Surrogate-model predictions

compound & space group & system & functional & remark & result \\
\hline
diamond cubic Si & - & single Si interstitial in the first coordination shell of the Co_i defect & ML-predicted HSE06 & shallow levels aren't counted & E(0/-1) − E_VBM 0.95 eV \\
SiGe, ordered as zinc blende (the real alloy is random) & - & +2 state of diffusing Re interstitials & ML-estimated r2SCAN & - & activation energy for migration 1.46 eV \\
α-Al2O3 & - & extra Cu atom between lattice sites and a single Cu interstitial side by side & estimated HSE06 & shallow levels aren't counted & transition level above valence band (+3/+2) 2.41 eV \\
gallium arsenide GaAs & - & complex of a Sn-for-Ga substitution and a vanadium interstitial defect & estimated HSE06 hybrid DFT & - & binding energy ((Sn_Ga-vanadium_i)^{×} from Sn_Ga^{•} + vanadium_i^{×} + e⁻, > 0 is attractive) 0.23 eV \\
ZnSe & F-43m & Nb migration by the interstitial mechanism, zinc-blende, charge 0 & ML-HSE06 & - & diffusion barrier 1.22 eV \\
2H-AlN & - & complex formed by Sn substituting for Al and vanadium at an interstitial site & ML-HSE06 & shallow levels aren't counted & (2+/3+) CTL above the VBM 1.95 eV \\
BN & F-43m & Be at a B site next to Cu at a B site & ML-HSE06 & - & binding energy with pair and constituents neutral 1.22 eV \\
hexagonal La2O3 & - & Ca on La's site next to S on O's site & estimated HSE06 & shallow levels aren't counted & E(+5/+3) − E_VBM 1.32 eV \\
ZnTe & - & interstitially diffusing Fe in the +1 charge state, zinc-blende & estimated r2SCAN & - & migration barrier 0.3 eV \\
CdTe & - & S_Te bound to a nearest-neighbour Te vacancy in the -2 charge state, zinc-blende & surrogate HSE06 & - & energy barrier for diffusion (excluding formation) 1.88 eV \\
2H-WSe2 & - & As_W-Hf_W complex & ML-HSE06 & - & binding energy (positive if they attract) (As_W(0) + Hf_W(0) → As_W–Hf_W(0)) 0.56 eV \\
cubic Y2O3 & Ia-3 & interstitial F in the first coordination shell of a single Li interstitial & ML-estimated HSE06 & - & Fermi-level-dependent binding energy at the conduction band's bottom 0 eV \\
HfZrO4 & Pc & yttrium replacing a zirconium atom next to interstitial potassium, an ordered alloy & ML-HSE06 & - & pair binding energy for a Fermi level at the host's own trapped hole's level 0.06 eV \\
4H-SiC & P63mc & Te_Si-V_Si complex & estimated HSE06 & - & complex binding energy, Te_Si(+2) + v_Si(0) → Te_Si–v_Si(+2) 0.45 eV \\
β-Si3N4 & - & Ag on Si's site next to Sn on Si's site & estimated HSE06 & - & binding energy (positive if they attract) (Ag_Si(-3) + Sn_Si(-2) → Ag_Si–Sn_Si(-5)) -1.73 eV \\
HfO2 & Pca21 & Si at a site normally held by Hf adjacent to one Sc atom in place of a host Hf atom & surrogate HSE06 & - & binding energy (positive if they attract) (Sc_Hf(-1) + Si_Hf(+1) → Sc_Hf–Si_Hf(0)) 0.35 eV \\
quartz (SiO2) & P3221 & Mg at a site normally held by Si in the first coordination shell of Y at a site normally held by Si & surrogate HSE06 & shallow levels aren't counted & transition level for +1/0 relative to the VBM 0.94 eV \\
bixbyite Sc2O3 & - & N_int in charge state -1 & ML-predicted r2SCAN & - & hopping barrier for long-range diffusion 1.52 eV \\
hafnon, HfSiO4 & - & B in place of one Si atom next to Ta in place of one Si atom & ML-predicted HSE06 & - & energy released by the reaction B_Si(-1) + Ta_Si(-3) → B_Si–Ta_Si(-4) -0.49 eV \\
zinc-blende InP & - & F occupying one P site and C substituting for P on neighbouring sites & surrogate HSE06 & shallow levels aren't counted & transition level above valence band (0/-1) 1.22 eV \\
wurtzite ZnO & P63mc & nearest-neighbour pair of the Co_i defect and B on the Zn sublattice & estimated HSE06 & - & fixed-charge binding energy (q = +3) -0.37 eV \\
rutile GeO2 & - & B on Ge's site next to interstitial H & ML-estimated HSE06 & - & binding energy with pair and constituents neutral 4.31 eV \\
β-Ga2O3 & C2/m & Mg at a site normally held by Ga and one Co atom in an interstitial position side by side & ML-predicted HSE06 & - & energy lowering upon pairing, Mg_Ga(-1) + Co_i(+2) → Mg_Ga–Co_i(+1) 1.11 eV \\
TaN & P-6m2 & vacancy-mediated Ge diffusion, WC-type, on N's site, paired with a vacancy of N & surrogate r2SCAN & - & migration enthalpy 5.27 eV \\
bixbyite In2O3 & Ia-3 & Sb-on-In substitution in the first coordination shell of substitutional As on the O site & ML-estimated HSE06 & shallow levels aren't counted & +3/+1 ionization level above the VBM 1.11 eV \\
wurtzite GaN & P63mc & complex of substitutional Nb on the Ga site and Ge occupying one Ga site at nearest-neighbour separation & estimated HSE06 & - & complex binding energy for total charge +1 0.08 eV \\
litharge-type SnO & - & Al on the Sn sublattice paired with the Mg-on-Sn substitution at nearest-neighbour distance & ML-predicted HSE06 & - & energy released by the reaction Al_Sn(+1) + Mg_Sn(0) → Al_Sn–Mg_Sn(+1) 0.09 eV \\
rock-salt MgO & - & one Cl atom in place of a host O atom and the Hf_Mg substitutional defect on neighbouring sites & ML-HSE06 & shallow levels aren't counted & +1/0 thermodynamic level (from VBM) 6.38 eV \\
Si2N2O & Cmc21 & one W atom in place of a host Si atom as a nearest neighbour of substitutional F on the O site & estimated HSE06 & shallow levels aren't counted & +1/0 level, VBM-referenced 3.73 eV \\
monoclinic ZrO2 & P21/c & O monovacancy next to Na substituting for Zr & surrogate HSE06 & - & pair binding energy at total charge -2 1.26 eV \\
InGaZnO4 & P2/m & Sc on Ga's site next to Se on O's site, an ordered alloy & ML-predicted HSE06 & shallow levels aren't counted & transition level below conduction band (+2/+1) 2.06 eV \\
zinc-blende GaP & F-43m & S_P-O_i complex & surrogate HSE06 & shallow levels aren't counted & +1/-1 ionization level above the VBM 2.24 eV \\